Na3 O3 Sb1 (space group I-43m), Sr incorporated on the Na sublattice (SrNa), at the defect's most favorable μ limit by ML-r2SCAN with HSE06 band edges (remark: further charges may be stable) → energy of defect formation with the Fermi level at the gap centre 0.97 eV
wurtz-kesterite Ag2CdSnS4, Co incorporated on the Sn sublattice (CoSn), at the defect's most favorable μ limit by ML-r2SCAN+rVV10 with HSE06 band edges (remark: further charges may be stable) → energy of defect formation with the Fermi level at the gap centre 1.32 eV
MnCd3Te4 (space group I-42m), F on Te's site, in the growth that favours it most by ML-r2SCAN+rVV10 with HSE06 band edges (remark: further charges may be stable) → energy of defect formation with the Fermi level at the gap centre 1.66 eV
Ag2 In2 S5 Zn1 (space group Cm), Cu incorporated on the Zn sublattice (CuZn) by an ML model of the study of a defect (r2SCAN, against HSE06's band edges) (remark: further charges may be stable) → E_form (mid-gap Fermi level, growth conditions favoring the defect) 0.05 eV